La2Au4Ga3Sb (P-4m2) by ML-r2SCAN -> highest plasma frequency 4.81 eV
Mg₄In₅Ni₃Sn₁₅Ir (#160) by ML-r2SCAN -> highest plasma frequency 4.09 eV
BaPr₂Zn₂SbRh₂ (#59) by ML-r²SCAN+rVV10 -> highest plasma frequency 3.32 eV
Co₂SrOs₂ (#2) by ML-r2SCAN -> highest plasma frequency 2.68 eV